Estimates, from a fitted model

Columns: ML-estimated isotropic shear modulus [GPa]; ML-estimated thermal conductivity k [W/(cm K)]; ML-estimated average volume per atom [Å^3]
In0.2Cu2Si0.8Se3 = 24, 0.0130, 21.3
tetragonal Zn$_{0.92}$Ni$_{0.08}$F$_{2}$ (space group #136) = 39, 0.053, 11.48
VGe$_{2}$ (vanadium digermanide) = 110, 0.102, 14.89
Ni20Se7 = 46, 0.111, 12.75
Dy2BaFe2O7 = 72, 0.0356, 12.98
Co$_{2}$Rh$_{2}$N = 80, 0.187, 11.53
InSb$_{0.1}$P$_{0.9}$ = 32, 0.140, 26.2
P$_{4}$MgCo = 74, 0.070, 15.55
Li$_{2}$Ca$_{6}$Cr$_{2}$SeN$_{8}$ = 46, 0.0324, 14.55
orthorhombic Ni$_{2}$TeO$_{4}$ (space group #65) = 51, 0.0357, 11.93
Sr(HO)2 = 20, 0.081, 11.96
Fe$_{2}$Hf$_{2}$O$_{7}$ = 90, 0.053, 11.11
GaB$_{2}$Mo$_{5}$ = 130, 0.228, 12.79
Ru$_{2}$Si$_{2}$Tm = 78, 0.289, 16.10
Zn$_{1.5}$Pd$_{0.5}$Si$_{0.49}$Ge$_{0.5}$Bi$_{0.01}$ = 44, 0.244, 15.94
Sr$_{4.95}$Ca$_{0.05}$P$_{8}$ = 30, 0.0188, 25.5
NaDySe$_{2}$O$_{8}$ = 31, 0.0243, 13.31
InNbS$_{4}$ = 23, 0.0166, 21.8
In$_{4}$GeSb$_{2}$S = 21, 0.0248, 30.3
InO$_{4}$ = 35, 0.051, 12.73
NbGa2 = 79, 0.157, 16.36
Ta0.94Nb1.06C0.92 = 120, 0.433, 13.87
Rb$_{0.04}$Cs$_{0.96}$CdF$_{3}$ = 27, 0.0254, 17.77
ZnTe$_{0.98}$S$_{0.02}$ = 23, 0.083, 28.0
Co$_{4.5}$Mo$_{8.5}$ = 100, 0.180, 13.79
Ca0.95Mg0.05FeSi2O6 = 59, 0.0396, 11.21
Nb$_{0.94}$Te$_{0.06}$TiV = 40, 0.122, 16.68
CrTc (space group Pm-3m) = 90, 0.245, 13.30
NaV$_{4}$Ni$_{3}$H$_{8}$NO$_{16}$ = 32, 0.0222, 10.23
Ti$_{2}$CSe = 110, 0.212, 13.44
Ca$_{0.96}$Sr$_{0.04}$SnO$_{3}$ = 90, 0.0399, 12.38
CoGeV = 80, 0.087, 13.08